compound  symmetry  method  remark  result
R-3m Bi(01-12) on Pm-3m NdCd(110)  -  ML-r2SCAN+rVV10  this method failed a lab check  ideal work of separation 1.46 J m⁻²
Cu3Au (111)/1L-MoSSe (S side down) contact  -  ML-r2SCAN+rVV10 with HSE06 band edges  this method failed a lab check  n-type barrier height 0.39 eV
ordered Li2Mg0.25Hg0.75SnTe4  I-42m  ML-DD-RSH-CAM with spin-orbit coupling  -  predicted energy band gap 1.73 eV
Sb3AsS3O3  P21  ML-HSE06  -  ε∞ 5.76
non-crystalline Al23.3Hf16.9O41.9N17.9  -  ML-r2SCAN with HSE06's shift  a learned potential made the glass; this method failed a lab check  predicted Tauc optical gap 4.13 eV
Co (10-10)/1L-ZrS3 contact  -  ML-r2SCAN+rVV10 with HSE06 band edges  this method failed a lab check  n-type barrier height 0.22 eV
crystalline CaRu on amorphous Al2O3  -  ML-r²SCAN  a learned potential made the glass; this method failed a lab check  metal gate effective work function 3.29 eV
non-crystalline Al-Hf-La-O (cation ratio Al:Hf:La = 68:19:13)  -  ML-r2SCAN+rVV10  a learned potential made the glass  dens. 5.11 g cm⁻³